Surrogate-model predictions

We ran estimated r2SCAN+rVV10 on P42/mnm ZnF2(100) on P63/mmc LiNbO2(0001) and found that its separation work is 0.8 J/m2. When P63/mmc V2GaC(0001) on P63/mmc Ru(10-11) is calculated with estimated r2SCAN+rVV10, the separation work is 6.3 J/m2. We ran estimated r2SCAN+rVV10 on P-6m2 WC(10-11) on P42/mnm SnO2(101) (remark: this method failed a lab check: work of separation) and found that its separation work is 4 J/m2. When Pm-3m ZrIr3(111) grown on Pm-3m CuAu3(100) is calculated with estimated r2SCAN+rVV10, the separation work is 3.6 J/m2. We ran estimated r2SCAN+rVV10 on P-4m2 InGaSb2(100) [zincblende (110)] on I4/mmm Bi2O2Se(101) and found that its separation work is 0.3 J/m2. We ran estimated r2SCAN+rVV10 on Pm-3m TmTl(110) grown on Pm-3m CoAl(110) and found that its separation work is 2.7 J/m2. We ran estimated r2SCAN+rVV10 on R-3m PdCoO2(0001) grown on Fm-3m LaSb(100) and found that its separation work is 3.2 J/m2. When Fd-3m Ge(111) on I4/mcm TlInSe2(100) is calculated with estimated r2SCAN+rVV10, the separation work is 1 J/m2. We ran estimated r2SCAN+rVV10 on Ccce AuSn4(110) grown on P63/mmc Hf(10-10) and found that its separation work is 2.9 J/m2. We ran estimated r2SCAN+rVV10 on Fm-3m YP(100) grown on Pna21 CdP2(100) (remark: this method failed a lab check: work of separation) and found that its separation work is 0.7 J/m2. We ran estimated r2SCAN+rVV10 on Cmcm VB(010) on R-3m Ti8C5(01-12) and found that its separation work is 6.1 J/m2. We ran estimated r2SCAN+rVV10 on Si-terminated La2SiO5(010) (X1 oxyorthosilicate structure) with a RuAl(110) overlayer (remark: this method failed a lab check: a work of adhesion's change between two substrates) and found that its ideal work of separation (W_sep) is 1 J/m2. When P-6m2 TaN(10-10) grown on I4/mmm Bi2O2Te(112) is calculated with estimated r2SCAN+rVV10 (remark: this method failed a lab check: work of separation), the separation work is 0.5 J/m2. When I4/mcm Zr2Ni(110) grown on P63/mmc BN(0001) is calculated with estimated r2SCAN+rVV10 (remark: this method failed a lab check: work of separation), the separation work is 0.7 J/m2. When Pbcn Rh2S3(010) grown on Pnma LaYO3(001) is calculated with estimated r2SCAN+rVV10, the separation work is 1.5 J/m2. When Cmcm HfGe2(010) on P-6m2 ZrTe(10-10) is calculated with estimated r2SCAN+rVV10, the separation work is 1.5 J/m2. We ran estimated r2SCAN+rVV10 on I4/mcm Cr5B3(112) grown on Pnma BiCuS2(001) (remark: this method failed a lab check: work of separation) and found that its separation work is 3.1 J/m2. When R-3m Ti8C5(01-12) grown on I-42m Cu2HgSiTe4(001) is calculated with estimated r2SCAN+rVV10 (remark: this method failed a lab check: work of separation), the separation work is 2 J/m2. We ran estimated r2SCAN+rVV10 on Pmc21 ScAlN2(010) [wurtzite (10-10)] grown on Fm-3m CdF2(111) and found that its separation work is 1.8 J/m2. When P-3m1 Co2AlSi2(0001) grown on R-3m SmSI(0001) is calculated with estimated r2SCAN+rVV10 (remark: this method failed a lab check: work of separation), the separation work is 0.2 J/m2. When I-42d ZnGeP2(110) grown on R-3m RbErO2(10-14) is calculated with estimated r2SCAN+rVV10, the separation work is 0.7 J/m2. We ran estimated r2SCAN+rVV10 on Pm-3m TmAu(100) grown on I4/mmm NbPd3(112) and found that its separation work is 3.4 J/m2. When Fd-3m LuIr2(111) grown on P42/mnm IrO2(100) is calculated with estimated r2SCAN+rVV10, the separation work is 5 J/m2. We ran estimated r2SCAN+rVV10 on Pm-3m MgAg(110) grown on Cmcm Fe3Al2Si4(010) and found that its separation work is 2.1 J/m2.